Machine-learning estimates for possibly hypothetical materials (not first-principles results):

1. rhombohedral Y2C(0001)/cubic TiNiSn(110): ML-r²SCAN+rVV10 (remark: this method failed a lab check) ideal work of separation (W_sep) 2.69 J/m^2
2. melt-quenched amorphous Si23.1Ti6.9B4.2Ca4.2O43.7N17.9: ML-DFT (r2SCAN) (remark: a learned potential made the glass) DC dielectric constant 8.4